Estimates for ideal, clean interfaces

ML-estimated r2SCAN+rVV10 gives Pnma BaCO3(100) on P-4m2 Si3Ge(210) [diamond structure (310)] a work of separation of 0.84 J/m².
ML-estimated r2SCAN+rVV10 gives Fm-3m Au(100) on Pnma LaAsTe(001) (remark: this method failed a lab check: work of separation) a work of separation of 1.46 J/m².
ML-estimated r2SCAN+rVV10 predicts that hexagonal HfB₂(112̄0) grown on orthorhombic CdP₂(100) (remark: this method failed a lab check: work of separation) has a work of separation of 1.94 J/m².
ML-estimated r2SCAN+rVV10 gives cubic ZrIr₃(111) grown on tetragonal LaOCl(001) (remark: this method failed a lab check: work of separation) a work of separation of 0.76 J/m².
ML-estimated r2SCAN+rVV10 predicts that orthorhombic ZrSi(010) grown on cubic ZnTe(110) (remark: this method failed a lab check: work of separation) has a work of separation of 0.68 J/m².
ML-estimated r2SCAN+rVV10 gives tetragonal Hf₂Si(101) grown on tetragonal VNi₃(112) a work of separation of 4.37 J/m².
ML-estimated r2SCAN+rVV10 predicts that monoclinic NbAs₂(001) grown on C49 ZrSi₂(021) has a work of separation of 2.64 J/m².
ML-estimated r2SCAN+rVV10 gives body-centered cubic Li(100) grown on orthorhombic Ru₂Si(100) a work of separation of 2.84 J/m².
ML-estimated r2SCAN+rVV10 gives Pm-3m KZnF3(100) on P-4m2 InGaSb2(001) [zincblende (100)] a work of separation of 0.61 J/m².
ML-estimated r2SCAN+rVV10 gives NiAl(110) deposited on SrHfO₃(001) (remark: this method failed a lab check: a work of adhesion's change between two substrates) a work of separation of 1.45 J/m².
ML-estimated r2SCAN+rVV10 predicts that fcc Cu(100) grown on cubic Cu₃NbS₄(100) (remark: this method failed a lab check: work of separation) has a work of separation of 1.1 J/m².
ML-estimated r2SCAN+rVV10 predicts that P6/mmm TiB2(0001) on Fm-3m Cu(111) has a work of separation of 4.34 J/m².
ML-estimated r2SCAN+rVV10 predicts that Pnnm FeAs2(010) on C2/m Ca3V2O8(11-2) has a work of separation of 0.48 J/m².
ML-estimated r2SCAN+rVV10 predicts that hexagonal Zr(0001) grown on trigonal GaPO₄(0001) (remark: this method failed a lab check: work of separation) has a work of separation of 3.12 J/m².
ML-estimated r2SCAN+rVV10 gives Pm-3m YbHg(100) on Fd-3m ZrMo2(110) a work of separation of 2.81 J/m².
ML-estimated r2SCAN+rVV10 gives Ce(001) deposited on ZrC(110) (remark: this method has passed no lab check, and failed one on pairs that react) a work of separation of 3.7 J/m².
ML-estimated r2SCAN+rVV10 predicts that cubic TiN(100) grown on C11b TaNi₂(110) has a work of separation of 2.62 J/m².
ML-estimated r2SCAN+rVV10 predicts that R-3c GaF3(10-14) on Fm-3m Rb2TeCl6(100) has a work of separation of 0.39 J/m².
ML-estimated r2SCAN+rVV10 gives Cu₃Au(111) deposited on Y₂Si₂O₇(110) (remark: this method failed a lab check: a work of adhesion's change between two substrates) a work of separation of 0.94 J/m².
ML-estimated r2SCAN+rVV10 gives tetragonal W₂B(211) grown on hexagonal Be(101̄1) a work of separation of 4.42 J/m².
ML-estimated r2SCAN+rVV10 gives orthorhombic NaAlF₄(010) grown on orthorhombic CdP₂(100) a work of separation of 0.28 J/m².
ML-estimated r2SCAN+rVV10 predicts that R-3m CuAlO2(01-12) on F-43m GaAs(100) has a work of separation of 0.76 J/m².
ML-estimated r2SCAN+rVV10 gives In(101) deposited on PdSi(111) (remark: this method has passed no lab check, and failed one on pairs that react) a work of separation of 1.68 J/m².
ML-estimated r2SCAN+rVV10 gives I4/mcm Ta2Si(101) on Pm-3n Mo3Ge(100) a work of separation of 4.89 J/m².
ML-estimated r2SCAN+rVV10 predicts that cubic Nb₃Sn(100) grown on cubic BaS(100) (remark: this method failed a lab check: work of separation) has a work of separation of 1.05 J/m².
ML-estimated r2SCAN+rVV10 predicts that orthorhombic ScGe(001) grown on C49 ZrSi₂(010) has a work of separation of 2.75 J/m².
ML-estimated r2SCAN+rVV10 predicts that wurtzite-stannite Cu₂HgSiS₄(110) grown on orthorhombic InBr(010) has a work of separation of 0.31 J/m².
ML-estimated r2SCAN+rVV10 gives orthorhombic PtGe(001) grown on hexagonal LaSeF(0001) (remark: this method failed a lab check: work of separation) a work of separation of 0.73 J/m².
ML-estimated r2SCAN+rVV10 predicts that rhombohedral Y₂C(101̄4) grown on tetragonal Zr₅Te₄(100) has a work of separation of 0.96 J/m².
ML-estimated r2SCAN+rVV10 predicts that cubic perovskite RbCaF₃(110) grown on monoclinic BaBiO₃(101̄) has a work of separation of 1.28 J/m².
ML-estimated r2SCAN+rVV10 predicts that cubic ZrC(100) grown on tetragonal PtS(001) (remark: this method failed a lab check: work of separation) has a work of separation of 2.36 J/m².
ML-estimated r2SCAN+rVV10 predicts that monoclinic Ta₂Te₃(201̄) grown on cubic NaF(100) (remark: this method failed a lab check: work of separation) has a work of separation of 0.26 J/m².